Machine-learning estimates, not calculations

- PdGe (111)/MgB2 (10-11) interface: ML-predicted r²SCAN+rVV10 work of separation per unit area 2.19 J m⁻²
- Pm-3m ScPt3(100) on P63mc MoN(10-10): ML-predicted r²SCAN+rVV10 work of separation per unit area 3.89 J m⁻²
- Nb2B3 (010)/NaF (100) interface: ML-predicted r²SCAN+rVV10 (remark: this method failed a lab check: work of separation) work of separation per unit area 1.14 J m⁻²
- Cd(0001) on TiO2(001) (brookite structure): ML-predicted r²SCAN+rVV10 (remark: this method failed a lab check: a work of adhesion's change between two substrates) interface separation energy 0.51 J m⁻²